Machine-learning estimates, not calculations

Q: What does estimated r2SCAN+rVV10 give for P6₃/mmc K₃Bi(0001)/Cmc2₁ Al₄CO₄(110)?
A: The W_sep is 0.73 J m-2.

Q: What does estimated r2SCAN+rVV10 give for P63/mmc Be(10-10) on R-3m Sr2NBr(10-11) (remark: this method failed a lab check: work of separation)?
A: The W_sep is 0.78 J m-2.

Q: What does estimated r2SCAN+rVV10 give for the K(110)–GeO₂(101) (rutile structure) interface (remark: this method failed a lab check: a work of adhesion's change between two substrates)?
A: The W_sep is 1.26 J m-2.

Q: What does estimated r2SCAN+rVV10 give for F4̄3m BeTe(111)B/P3̄m1 Ge₂As₂Te₅(0001)?
A: The W_sep is 0.39 J m-2.

Task: estimate the estimated r2SCAN+rVV10 result for P4̄m2 AlInP₂(112) [zincblende (110)]/I4̄2d CuInSe₂(110).
Answer: W_sep 1.49 J m-2

Task: estimate the estimated r2SCAN+rVV10 result for Pnnm CuSe₂(010)/R3m KBrO₃(112̄0) (remark: this method failed a lab check: work of separation).
Answer: W_sep 0.26 J m-2

Task: estimate the estimated r2SCAN+rVV10 result for I4/mcm Zr2Si(101) on F-43m ZnS(110) (remark: this method failed a lab check: work of separation).
Answer: W_sep 1.76 J m-2

Task: estimate the estimated r2SCAN+rVV10 result for Ccce AuSn₄(010)/F4̄3m YPtSb(100) (remark: this method failed a lab check: work of separation).
Answer: W_sep 1.75 J m-2

Q: What does estimated r2SCAN+rVV10 give for Pm3̄m TmTl(110)/Cmcm CaAg(001)?
A: The W_sep is 1.56 J m-2.

Q: What does estimated r2SCAN+rVV10 give for Fm3̄m Co(111)/P6₃mc Ru₇B₃(0001)?
A: The W_sep is 4.68 J m-2.

Task: estimate the estimated r2SCAN+rVV10 result for P4/mmm FePt(001)/I4̄ Zr₃Te(110).
Answer: W_sep 5.07 J m-2

Task: estimate the estimated r2SCAN+rVV10 result for Pm3̄n W(111)/Pm3̄m MgAu(111).
Answer: W_sep 3.43 J m-2

Task: estimate the estimated r2SCAN+rVV10 result for R-3m Sb2Te3(0001) on Pnma Cd2GeAs4(100).
Answer: W_sep 0.38 J m-2

Task: estimate the estimated r2SCAN+rVV10 result for P3̄m1 CaZn₂As₂(101̄1)/R3̄c Al₂O₃(0001).
Answer: W_sep 1.23 J m-2

Q: What does estimated r2SCAN+rVV10 give for Im-3m Cs(110) on I4/mmm Hf3Te2(001)?
A: The W_sep is 0.56 J m-2.

Q: What does estimated r2SCAN+rVV10 give for C2/c Pd₅B₂(100)/P3̄m1 Ho₂O₂Se(011̄1) (remark: this method failed a lab check: work of separation)?
A: The W_sep is 1.28 J m-2.

Q: What does estimated r2SCAN+rVV10 give for Cmcm SrSn(001) on P63/mmc Dy(0001)?
A: The W_sep is 1.48 J m-2.

Task: estimate the estimated r2SCAN+rVV10 result for P-6m2 MoC(10-10) on R-3m Bi2Se3(0001) (remark: this method failed a lab check: work of separation).
Answer: W_sep 0.47 J m-2

Q: What does estimated r2SCAN+rVV10 give for Pm-3m MgAu(100) on I-4 ZnGa2Te4(100) (remark: this method failed a lab check: work of separation)?
A: The W_sep is 0.97 J m-2.

Task: estimate the estimated r2SCAN+rVV10 result for Pm-3m K3OI(110) on P2/c InNbO4(110).
Answer: W_sep 0.64 J m-2

Q: What does estimated r2SCAN+rVV10 give for Cmc2₁ Ag₂GeS₃(100)/I4/mmm Cs₂HgO₂(110)?
A: The W_sep is 0.47 J m-2.

Task: estimate the estimated r2SCAN+rVV10 result for Pm3̄m ZrRu(100)/C2/m Hf₂Te(001).
Answer: W_sep 2.58 J m-2

Task: estimate the estimated r2SCAN+rVV10 result for P4/nmm AcOBr(001)/P4₂/mnm GeO₂(100).
Answer: W_sep 0.62 J m-2

Task: estimate the estimated r2SCAN+rVV10 result for the Y(0001)–B-terminated ReB₂(0001) (rhenium diboride type) interface (remark: this method has passed no lab check, and failed one on pairs that react).
Answer: W_sep 3.84 J m-2

Task: estimate the estimated r2SCAN+rVV10 result for P63/mmc NbSe2(0001) on R-3 YI3(0001) (remark: this method failed a lab check: work of separation).
Answer: W_sep 0.21 J m-2

Task: estimate the estimated r2SCAN+rVV10 result for R3̄m PtCoO₂(011̄2)/P6₃/mmc Ti₂AlN(101̄0).
Answer: W_sep 2.31 J m-2

Q: What does estimated r2SCAN+rVV10 give for Pm3̄n Nb₃Sn(100)/P6/mmm BaAg₅(112̄1)?
A: The W_sep is 2.5 J m-2.

Task: estimate the estimated r2SCAN+rVV10 result for P2/c ScNbO4(110) on Fm-3m AgBr(100).
Answer: W_sep 0.42 J m-2

Q: What does estimated r2SCAN+rVV10 give for Pm-3m Ni3Si(111) on Fm-3m Pt(110)?
A: The W_sep is 4.1 J m-2.

Task: estimate the estimated r2SCAN+rVV10 result for I4/mmm TiGa₃(001)/Cmc2₁ SrBi₂Ta₂O₉(100) (remark: this method failed a lab check: work of separation).
Answer: W_sep 2.68 J m-2

Task: estimate the estimated r2SCAN+rVV10 result for Pm3̄m ZrRu(100)/Pm3̄m LaMg(100).
Answer: W_sep 3.61 J m-2

Task: estimate the estimated r2SCAN+rVV10 result for Pa-3 PdAs2(111) on Fd-3m MgCu2(111).
Answer: W_sep 2.64 J m-2